Surrogate-model predictions

AlAs (aluminum arsenide), F–vacancy pair moving on the As sublattice, charge state +3 by ML-r²SCAN => migration barrier 2.38 eV